Output of a DFT surrogate for real and hypothetical materials

Ba9Sr3Po2O16 (P-1) (at 300 K) was studied in ML-DFT-r2SCAN, where its median mean free path of heat-carrying phonons equals 13.2 nm.

Cs<sub>2</sub>F<sub>6</sub>MnSr (No. 139) (temperature: 300 K) was studied in ML-r²SCAN+U, where its median mean free path of heat-carrying phonons equals 6.3 nm.

Within ML-DFT-r2SCAN, Ba<sub>3</sub>NaNdO<sub>10</sub>Pd<sub>3</sub>Ti (No. 1) (temperature: 300 K) is found to have a median mean free path of heat-carrying phonons of 13.7 nm.

AlB<sub>2</sub>O<sub>6</sub>V (No. 160) (temperature: 300 K) was studied in ML-r²SCAN+U, where its median mean free path of heat-carrying phonons equals 47 nm.

Within ML-r²SCAN+rVV10, Ba<sub>2</sub>PdS<sub>3</sub> (No. 62) (temperature: 300 K) is found to have a median mean free path of heat-carrying phonons of 23.4 nm.

ClO<sub>4</sub>TmW (No. 2) (temperature: 300 K) was studied in ML-DFT-r2SCAN, where its median mean free path of heat-carrying phonons equals 21.4 nm.

Ba<sub>4</sub>GeSnTe<sub>8</sub> (No. 5) (temperature: 300 K) was studied in ML-r²SCAN+rVV10, where its median mean free path of heat-carrying phonons equals 12.7 nm.

AuScS2 (R3m) (at 300 K) was studied in ML-r²SCAN+rVV10, where its median mean free path of heat-carrying phonons equals 9.6 nm.